Surrogate-model predictions

## Pt(111) bonded to Si-terminated Ti₃SiC₂(0001)
ML-predicted r²SCAN+rVV10 results
remark: this method has passed no lab check, and failed one on pairs that react
ideal work of separation (W_sep): 4.7 J m-2

## NiB(111) [Cmcm] on a GdScO₃(001) [Pnma] substrate
ML-predicted r²SCAN+rVV10 results
remark: this method failed a lab check: work of separation
separation work: 1.6 J m-2

## IrGe(011) [Pnma] on a BiOF(001) [P4/nmm] substrate
ML-predicted r²SCAN+rVV10 results
remark: this method failed a lab check: work of separation
separation work: 0.7 J m-2

## Pm-3n Mo3Ge(100) on I4/mmm Ca4P2O(001)
ML-predicted r²SCAN+rVV10 results
remark: this method failed a lab check: work of separation
separation work: 1.8 J m-2

## Pr(0001) [P6₃/mmc] on a Ru₅Si₃(010) [Pbam] substrate
ML-predicted r²SCAN+rVV10 results
separation work: 3.7 J m-2

## Ta(110) [Im-3m] on a NbGa₃(112) [I4/mmm] substrate
ML-predicted r²SCAN+rVV10 results
separation work: 4 J m-2

## ZrRu(100) [Pm-3m] on a Pt₃Si(11-1) [C2/m] substrate
ML-predicted r²SCAN+rVV10 results
separation work: 4.6 J m-2

## CaPdF₆(01-12) [R-3] on a Ge₂ON₂(110) [Cmc2₁] substrate
ML-predicted r²SCAN+rVV10 results
separation work: 1.1 J m-2

## P4/nmm SrHCl(001) on R-3m KTbS2(0001)
ML-predicted r²SCAN+rVV10 results
separation work: 0.1 J m-2

## I4/mmm WSi2(110) on Cmcm CaAg(001)
ML-predicted r²SCAN+rVV10 results
separation work: 2.1 J m-2

## Pt(100) [Fm-3m] on a PbI₂(0001) [P6₃mc] [4H polytype] substrate
ML-predicted r²SCAN+rVV10 results
remark: this method failed a lab check: work of separation
separation work: 0.9 J m-2

## MoO₂(100) [P4₂/mnm] on a WS₂(0001) [P6₃/mmc] substrate
ML-predicted r²SCAN+rVV10 results
remark: this method failed a lab check: work of separation
separation work: 0.2 J m-2

## TiN(001) bonded to MoO₂(010)
ML-predicted r²SCAN+rVV10 results
remark: this method has passed no lab check, and failed one on pairs that react
ideal work of separation (W_sep): 1.7 J m-2

## VIr₃(111) [Pm-3m] on an YGa₂(0001) [P6/mmm] substrate
ML-predicted r²SCAN+rVV10 results
separation work: 3.7 J m-2

## NbAs₂(20-1) [C2/m] on a MgCu₂(100) [Fd-3m] substrate
ML-predicted r²SCAN+rVV10 results
separation work: 2.3 J m-2

## NiS(02-21) [R3m] on a Cr(110) [Im-3m] substrate
ML-predicted r²SCAN+rVV10 results
separation work: 3.6 J m-2

## P63/mmc Ti2AlC(0001) on P4/mmm CoPt(101)
ML-predicted r²SCAN+rVV10 results
separation work: 5.2 J m-2

## CoAl(110) bonded to ScN(001)
ML-predicted r²SCAN+rVV10 results
remark: this method failed its lab check
ideal work of separation (W_sep): 1.7 J m-2

## ScNiBi(100) [F-43m] on a LaAsTe(101) [Pnma] substrate
ML-predicted r²SCAN+rVV10 results
separation work: 1.2 J m-2

## P3121 IrGe4(10-11) on P4/mmm FePt(001)
ML-predicted r²SCAN+rVV10 results
separation work: 3.9 J m-2

## Cs(100) [Im-3m] on a SnTe(100) [Fm-3m] substrate
ML-predicted r²SCAN+rVV10 results
remark: this method failed a lab check: work of separation
separation work: 0.6 J m-2

## PdGe(101) [Pnma] on a Ru₂B₃(10-12) [P6₃/mmc] substrate
ML-predicted r²SCAN+rVV10 results
separation work: 3.1 J m-2

## Pnma Co2Si(100) on Cmcm NbB(010)
ML-predicted r²SCAN+rVV10 results
separation work: 6.1 J m-2

## I41md NbP(001) on Fm-3m GeTe(110)
ML-predicted r²SCAN+rVV10 results
remark: this method failed a lab check: work of separation
separation work: 2.7 J m-2

## Sr(111) bonded to SnO(001)
ML-predicted r²SCAN+rVV10 results
remark: this method failed a lab check: a work of adhesion's change between two substrates
ideal work of separation (W_sep): 0.6 J m-2

## Mo₃Al₂C(100) [P4₁32] on a ScAl₃(111) [Pm-3m] substrate
ML-predicted r²SCAN+rVV10 results
separation work: 3.3 J m-2

## LaRu₂(110) [Fd-3m] on a ScGe(010) [Cmcm] substrate
ML-predicted r²SCAN+rVV10 results
separation work: 2.9 J m-2

## La(100) [Fm-3m] on a BaSnF₆(10-10) [R-3] substrate
ML-predicted r²SCAN+rVV10 results
remark: this method failed a lab check: work of separation
separation work: 2.8 J m-2

## TiB(001) [Pnma] on a GaO₂H(100) [Pnma] substrate
ML-predicted r²SCAN+rVV10 results
remark: this method failed a lab check: work of separation
separation work: 1.5 J m-2

## Hf₅Al₃N(10-10) [P6₃/mcm] on a ZrGeTe₄(010) [Cmc2₁] substrate
ML-predicted r²SCAN+rVV10 results
remark: this method failed a lab check: work of separation
separation work: 1.1 J m-2

## HfO₂(101) [P4₂/nmc] on a Ca₃SnO(100) [Pm-3m] substrate
ML-predicted r²SCAN+rVV10 results
separation work: 1.2 J m-2

## Ru₇B₃(0001) [P6₃mc] on a Sb₂Te₂Se(0001) [R-3m] substrate
ML-predicted r²SCAN+rVV10 results
remark: this method failed a lab check: work of separation
separation work: 2.3 J m-2